Surrogate-model predictions

Within estimated r2SCAN+rVV10, hexagonal AuSn(0001) deposited on tetragonal K2UO4(001) (remark: this method failed a lab check: work of separation) is found to have an ideal work of separation of 0.33 J/m².
Within estimated r2SCAN+rVV10, B2 TbMg(110) deposited on tetragonal InGaSb2(100) [zincblende (110)] (remark: this method failed a lab check: work of separation) is found to have an ideal work of separation of 1.74 J/m².
Within estimated r2SCAN+rVV10, P4/mmm FePt(100) on P42/n Zr3Ge(100) is found to have an ideal work of separation of 4.51 J/m².
Within estimated r2SCAN+rVV10, cubic C(110) deposited on hexagonal NaO(10-10) is found to have an ideal work of separation of 1.41 J/m².